Surrogate-model predictions

Crystal  Method  Remark  Work of separation W_sep [J m-2]
tetragonal TaRu (101)/monoclinic ZrSe3 (001) stack  ML-predicted r²SCAN+rVV10  this method failed a lab check: work of separation  2.53
Al (111) coating on Zr-terminated Zr2SnC (0001)  ML-predicted r²SCAN+rVV10  this method has passed no lab check, and failed one on pairs that react  3.58